Surrogate-model predictions

estimated HSE06 run on monoclinic HfO2, complex of the hafnium vacancy and interstitial nickel (remark: shallow levels aren't counted) finished: distance of the -2/-3 level below the conduction band = 2.21 eV
ML-estimated HSE06 run on rutile GeO2 (space group P42/mnm), Ca on Ge's site next to Nb on Ge's site finished: binding energy (positive if they attract) (Ca_Ge(0) + Nb_Ge(+1) → Ca_Ge–Nb_Ge(+1)) = 0.53 eV
surrogate HSE06 run on HfZrO4 (space group Pc), C on O's site next to Sr on Hf's site, an ordered alloy (remark: shallow levels aren't counted) finished: transition level above valence band (-2/-4) = 3.9 eV
estimated HSE06 run on 4H-SiC, nearest-neighbour pair of the Al_C substitutional defect and an interstitial Cu atom finished: pair binding energy (Al_C(0) + Cu_i(+1) → Al_C–Cu_i(+1)) = 0.75 eV
surrogate HSE06 run on diamond cubic Si (space group Fd-3m), Ag on the Si sublattice immediately neighbouring the O_i defect finished: binding energy with pair and constituents neutral = 0.5 eV
estimated HSE06 run on β-Ga2O3 (space group C2/m), empty O lattice site in the first coordination shell of one Mo atom in place of a host Ga atom finished: charge-conserving binding energy for Mo_Ga(+1) + v_O(0) → Mo_Ga–v_O(+1) = 0.3 eV
ML-predicted HSE06 run on monoclinic ZrO2 (space group P21/c), V_Zr defect and an extra F atom between lattice sites on neighbouring sites finished: charge-conserving binding energy for v_Zr(-4) + F_i(-1) → v_Zr–F_i(-5) = 0.09 eV
ML-estimated HSE06 run on α-Al2O3, one C atom in an interstitial position in the first coordination shell of Zr on the Al sublattice (remark: shallow levels aren't counted) finished: depth of the 0/-1 level below the CBM = 3.34 eV
ML-HSE06 run on 2H-AlN, Ti replacing an Al atom beside a Sn atom occupying an Al site finished: fixed-charge binding energy (q = 0) = 0.66 eV
ML-HSE06 run on wurtzite GaN, Cd_Ga-Ni_i pair finished: binding energy for Cd_Ga(-1) + Ni_i(0) → Cd_Ga–Ni_i(-1) = 0.33 eV
ML-estimated HSE06 run on low quartz (SiO2), carbon at an oxygen site beside a barium atom occupying a silicon site (remark: shallow levels aren't counted) finished: position of the 0/-1 level above the VBM = 4.36 eV
ML-estimated HSE06 run on litharge-type SnO, I occupying one O site paired with an extra Be atom between lattice sites at nearest-neighbour distance finished: binding energy of the +3 complex = -0.35 eV
ML-estimated HSE06 run on cubic In2O3, substitutional Mo on the In site in the first coordination shell of Ga occupying one O site (remark: shallow levels aren't counted) finished: energy of the +8/+6 transition above the valence band top = 0.69 eV